Estimates from a network trained on simulations for real and hypothetical materials

BaGeSi3O9 (P-6c2) | ML-r2SCAN meta-GGA | largest longitudinal g: 7 mV m/N
FeLaCrTiO6 (Pc) | ML-r2SCAN+U and HSE06 | largest longitudinal g: 11 mV m/N
Ca6Ta4P2O21 (Cmc21) | ML-r2SCAN meta-GGA | largest longitudinal g: 31 mV m/N
RaGa2O4 (Cmc21) | ML-r2SCAN meta-GGA | largest longitudinal g: 77 mV m/N
ZnCd3S4 (I4mm) | ML-r2SCAN+rVV10 and r2SCAN | largest longitudinal g: 75 mV m/N
HgMgS2 (Pna21) | ML-r2SCAN meta-GGA | largest longitudinal g: 93 mV m/N
Be5Si2P4N6 (Cm) | ML-r2SCAN meta-GGA | largest longitudinal g: 18 mV m/N
BeSiSb2 (I-42d) | ML-r2SCAN+rVV10 and r2SCAN | largest longitudinal g: 8 mV m/N
Ra3HgGe3O11 (Pm) | ML-r2SCAN meta-GGA | largest longitudinal g: 75 mV m/N
ZnBr2 (I-42d) | ML-r2SCAN+rVV10 and r2SCAN | largest longitudinal g: 99 mV m/N
KHC4O4F2 (P1) | ML-r2SCAN meta-GGA | largest longitudinal g: 237 mV m/N
ZnGa6Ge2Se7S7 (P21) | ML-r2SCAN meta-GGA | largest longitudinal g: 27 mV m/N
CdSe (R3m) | ML-r2SCAN+rVV10 and r2SCAN | largest longitudinal g: 83 mV m/N
CaCoF4 (Cc) | ML-PBEsol+U | largest longitudinal g: 86 mV m/N
NiScZrO6 (P42nm) | ML-r2SCAN+U and HSE06 | largest longitudinal g: 11 mV m/N
SrBi2F8 (I422) | ML-r2SCAN meta-GGA | largest longitudinal g: 9 mV m/N
AgGaGeS4 (I-4) | ML-r2SCAN meta-GGA | largest longitudinal g: 52 mV m/N
NiMn2V3(PO4)6 (R3) | ML-r2SCAN+U and HSE06 | largest longitudinal g: 19 mV m/N
PbNiF4 (Cc) | ML-PBEsol+U | largest longitudinal g: 133 mV m/N
AgIn4AlTe8 (P-42m) | ML-r2SCAN+rVV10 and r2SCAN | largest longitudinal g: 42 mV m/N
AgB3Se5 (Pna21) | ML-r2SCAN meta-GGA | largest longitudinal g: 31 mV m/N
Y2Ge3O3N4 (P-421m) | ML-r2SCAN meta-GGA | largest longitudinal g: 13 mV m/N
Mg2Al2O5 (Ima2) | ML-r2SCAN meta-GGA | largest longitudinal g: 29 mV m/N
Ag2CaSiSe2S2 (C2) | ML-r2SCAN meta-GGA | largest longitudinal g: 163 mV m/N
Ag2HgSiSe3O (Cm) | ML-r2SCAN+rVV10 and r2SCAN | largest longitudinal g: 173 mV m/N
Ba2GeSb2 (Cmc21) | ML-r2SCAN+rVV10 and r2SCAN | largest longitudinal g: 50 mV m/N
IrSiAsP (P21) | ML-r2SCAN meta-GGA | largest longitudinal g: 4 mV m/N
MgZnTeS (P3m1) | ML-r2SCAN meta-GGA | largest longitudinal g: 75 mV m/N
Zn2Ge2As3P (C2) | ML-r2SCAN meta-GGA | largest longitudinal g: 10 mV m/N
Co3Ti2O7Cl3 (P21) | ML-r2SCAN meta-GGA | largest longitudinal g: 34 mV m/N
Ba3Hg9Al4O16F4 (P422) | ML-r2SCAN meta-GGA | largest longitudinal g: 3 mV m/N
Nd4O4S3 (Amm2) | ML-r2SCAN meta-GGA | largest longitudinal g: 73 mV m/N